Machine-learning estimates, not calculations

SiC (space group F-43m), Bi hopping via vacancies, 3C, on C's site, paired with a vacancy of C, charge -1 by surrogate r2SCAN -> migration enthalpy 5.22 eV
monoclinic HfO2, nearest-neighbour configuration of N at a site normally held by O and P on the O sublattice by surrogate HSE06 -> binding energy (positive if they attract) (N_O(-1) + P_O(+1) → N_O–P_O(0)) 1.36 eV
α-Al2O3, complex of Fe substituting for Al and the N-on-O substitution at nearest-neighbour separation by surrogate HSE06 (remark: shallow levels aren't counted) -> distance of the +4/+3 level below the conduction band 7.79 eV
silicon, O replacing a Si atom paired with Pd replacing a Si atom by surrogate HSE06 -> binding energy (positive if they attract) (Fermi level at the conduction band's bottom) 1.88 eV
monoclinic Ga2O3, Cd at a Ga site next to a Te_O substitution by ML-estimated HSE06 -> binding energy with the Fermi level at the conduction band's bottom 0.16 eV